# Values estimated by a neural network for real and hypothetical materials

Calculations on the In0.125Al0.875As0.375P0.625/In0.125Al0.1875Ga0.6875As heterojunction on a (001) GaAs substrate with ML-HSE06 + SOC (remark: this method failed a lab check) yield a conduction band offset (In0.125Al0.1875Ga0.6875As relative to In0.125Al0.875As0.375P0.625) of 0.09 eV.

Calculations on the MgSe/MgS1−xTex (x = 0.125) heterojunction on a (001) GaAs substrate with ML-HSE06 + SOC (remark: this method failed a lab check) yield a conduction band offset (MgS0.875Te0.125 relative to MgSe) of 0.10 eV.

With ML-HSE06 + SOC, we obtain for the InAs1−xPx (x = 0.25)/In0.3125Al0.125Ga0.5625As0.5Sb0.5 heterojunction on a (001) GaSb substrate (remark: this method failed a lab check) a conduction band offset (In0.3125Al0.125Ga0.5625As0.5Sb0.5 relative to InAs0.75P0.25) of 0.40 eV.

Calculations on the InP1−xSbx (x = 0.4375)/AlxGa1−xSb (x = 0.9375) heterojunction on a (110) InP0.5625Sb0.4375 substrate with ML-HSE06 + SOC (remark: this method failed a lab check) yield a conduction band offset (Al0.9375Ga0.0625Sb relative to InP0.5625Sb0.4375) of 0.99 eV.

Calculations on the ZnxCd1−xSe (x = 0.5625)/InxGa1−xAs (x = 0.25) heterojunction on a (001) Zn0.625Cd0.375Se substrate with ML-HSE06 + SOC (remark: this method failed a lab check) yield a conduction band offset (In0.25Ga0.75As relative to Zn0.5625Cd0.4375Se) of -0.15 eV.

Calculations on ZnSe0.5Te0.5/Cd0.125Mg0.875S0.9375Se0.0625 on InP(110) with ML-HSE06 + SOC (remark: this method failed a lab check) yield a conduction band offset (Cd0.125Mg0.875S0.9375Se0.0625 relative to ZnSe0.5Te0.5) of 0.00 eV.

Calculations on Si0.5625Ge0.4375/Si0.46875Ge0.5Sn0.03125 on Si0.8125Ge0.1875(001) with ML-HSE06 + SOC (remark: this method failed a lab check) yield a conduction band offset (Si0.46875Ge0.5Sn0.03125 relative to Si0.5625Ge0.4375) of 0.01 eV.

Calculations on Zn0.125Mg0.875S0.3125Se0.6875/AlAs on GaAs(001) with ML-HSE06 + SOC (remark: this method failed a lab check) yield a conduction band offset (AlAs relative to Zn0.125Mg0.875S0.3125Se0.6875) of -0.04 eV.

Calculations on the InxAl1−xAs (x = 0.8125)/In0.4375Al0.375Ga0.1875As heterojunction on a (001) GaAs substrate with ML-HSE06 + SOC (remark: this method failed a lab check) yield a conduction band offset (In0.4375Al0.375Ga0.1875As relative to In0.8125Al0.1875As) of 0.35 eV.

With ML-HSE06 + SOC, we obtain for the Si0.875Ge0.03125Sn0.09375/Si1−xGex (x = 0.125) heterojunction on a (001) Si substrate (remark: this method failed a lab check) a conduction band offset (Si0.875Ge0.125 relative to Si0.875Ge0.03125Sn0.09375) of 0.06 eV.

With ML-HSE06 + SOC, we obtain for In0.125Al0.875As/In0.6875Al0.3125As0.4375P0.5625 on GaAs(001) (remark: this method failed a lab check) a conduction band offset (In0.6875Al0.3125As0.4375P0.5625 relative to In0.125Al0.875As) of -0.09 eV.

Calculations on In0.375Al0.625As/In0.75Al0.1875Ga0.0625P on In0.375Al0.625As(001) with ML-HSE06 + SOC (remark: this method failed a lab check) yield a conduction band offset (In0.75Al0.1875Ga0.0625P relative to In0.375Al0.625As) of -0.17 eV.

With ML-HSE06 + SOC, we obtain for InAs0.8125P0.1875/AlSb on GaSb(110) (remark: this method failed a lab check) a conduction band offset (AlSb relative to InAs0.8125P0.1875) of 1.37 eV.

With ML-HSE06 + SOC, we obtain for the InxAl1−xAs (x = 0.625)/In0.6875Al0.3125As0.875P0.125 heterojunction on a (001) GaAs substrate (remark: this method failed a lab check) a conduction band offset (In0.6875Al0.3125As0.875P0.125 relative to In0.625Al0.375As) of -0.04 eV.

With ML-HSE06 + SOC, we obtain for the In0.6875Ga0.3125As0.25P0.75/AlAs1−xSbx (x = 0.4375) heterojunction on a (001) GaAs0.8125P0.1875 substrate (remark: this method failed a lab check) a conduction band offset (AlAs0.5625Sb0.4375 relative to In0.6875Ga0.3125As0.25P0.75) of 0.11 eV.

Calculations on the AlAs1−xPx (x = 0.125)/AlAs1−xSbx (x = 0.3125) heterojunction on a (001) ZnTe substrate with ML-HSE06 + SOC (remark: this method failed a lab check) yield a conduction band offset (AlAs0.6875Sb0.3125 relative to AlAs0.875P0.125) of 0.23 eV.

Calculations on the Si1−xGex (x = 0.46875)/ZnS heterojunction on a (110) Ge substrate with ML-HSE06 + SOC (remark: this method failed a lab check) yield a conduction band offset (ZnS relative to Si0.53125Ge0.46875) of 0.08 eV.

With ML-HSE06 + SOC, we obtain for the In0.125Ga0.875As0.125Sb0.875/In0.875Ga0.125As0.875Sb0.125 heterojunction on a (110) GaSb substrate (remark: this method failed a lab check) a conduction band offset (In0.875Ga0.125As0.875Sb0.125 relative to In0.125Ga0.875As0.125Sb0.875) of -0.69 eV.

With ML-HSE06 + SOC, we obtain for the Hg0.0625Zn0.3125Mg0.625S/In0.1875Al0.8125As0.8125Sb0.1875 heterojunction on a (001) InP substrate (remark: this method failed a lab check) a conduction band offset (In0.1875Al0.8125As0.8125Sb0.1875 relative to Hg0.0625Zn0.3125Mg0.625S) of 0.32 eV.

With ML-HSE06 + SOC, we obtain for the In0.875Ga0.125As0.4375P0.5625/InP heterojunction on a (001) InP substrate (remark: this method failed a lab check) a conduction band offset (InP relative to In0.875Ga0.125As0.4375P0.5625) of 0.19 eV.

With ML-HSE06 + SOC, we obtain for the InxAl1−xAs (x = 0.625)/In0.625Ga0.375As0.5P0.5 heterojunction on a (001) In0.25Al0.75As substrate (remark: this method failed a lab check) a conduction band offset (In0.625Ga0.375As0.5P0.5 relative to In0.625Al0.375As) of -0.17 eV.

With ML-HSE06 + SOC, we obtain for the InxGa1−xAs (x = 0.875)/Al0.625Ga0.375As0.75Sb0.25 heterojunction on a (001) AlAs substrate (remark: this method failed a lab check) a conduction band offset (Al0.625Ga0.375As0.75Sb0.25 relative to In0.875Ga0.125As) of 0.90 eV.

Calculations on In0.5625Al0.4375As0.3125Sb0.6875/In0.8125Ga0.1875As on In0.375Al0.625As(001) with ML-HSE06 + SOC (remark: this method failed a lab check) yield a conduction band offset (In0.8125Ga0.1875As relative to In0.5625Al0.4375As0.3125Sb0.6875) of -0.83 eV.

With ML-HSE06 + SOC, we obtain for In0.75Ga0.25As0.1875P0.8125/In0.8125Al0.1875As0.6875P0.3125 on AlP(110) (remark: this method failed a lab check) a conduction band offset (In0.8125Al0.1875As0.6875P0.3125 relative to In0.75Ga0.25As0.1875P0.8125) of -0.14 eV.

Calculations on InP0.875Sb0.125/In0.5625Al0.4375As on InP(110) with ML-HSE06 + SOC (remark: this method failed a lab check) yield a conduction band offset (In0.5625Al0.4375As relative to InP0.875Sb0.125) of 0.20 eV.

With ML-HSE06 + SOC, we obtain for In0.1875Al0.8125As0.8125Sb0.1875/In0.625Ga0.375As0.625Sb0.375 on GaSb(110) (remark: this method failed a lab check) a conduction band offset (In0.625Ga0.375As0.625Sb0.375 relative to In0.1875Al0.8125As0.8125Sb0.1875) of -0.59 eV.

With ML-HSE06 + SOC, we obtain for the AlxGa1−xAs (x = 0.8125)/InxAl1−xP (x = 0.8125) heterojunction on a (001) InP substrate (remark: this method failed a lab check) a conduction band offset (In0.8125Al0.1875P relative to Al0.8125Ga0.1875As) of -0.14 eV.

With ML-HSE06 + SOC, we obtain for the MgS0.125Se0.0625Te0.8125/MgTe heterojunction on a (110) CdTe substrate (remark: this method failed a lab check) a conduction band offset (MgTe relative to MgS0.125Se0.0625Te0.8125) of 0.36 eV.

Calculations on the In0.0625Al0.25Ga0.6875As/MgS heterojunction on a (001) GaAs substrate with ML-HSE06 + SOC (remark: this method failed a lab check) yield a conduction band offset (MgS relative to In0.0625Al0.25Ga0.6875As) of 0.35 eV.

Calculations on InAs/GaP0.125Sb0.875 on In0.4375Ga0.5625As(001) with ML-HSE06 + SOC (remark: this method failed a lab check) yield a conduction band offset (GaP0.125Sb0.875 relative to InAs) of 0.99 eV.

With ML-HSE06 + SOC, we obtain for the InxGa1−xP (x = 0.5)/Al0.3125Ga0.6875As0.9375P0.0625 heterojunction on a (001) InP substrate (remark: this method failed a lab check) a conduction band offset (Al0.3125Ga0.6875As0.9375P0.0625 relative to In0.5Ga0.5P) of 0.03 eV.

Calculations on InAs0.9375P0.0625/AlAs0.4375Sb0.5625 on ZnSe0.3125Te0.6875(110) with ML-HSE06 + SOC (remark: this method failed a lab check) yield a conduction band offset (AlAs0.4375Sb0.5625 relative to InAs0.9375P0.0625) of 1.05 eV.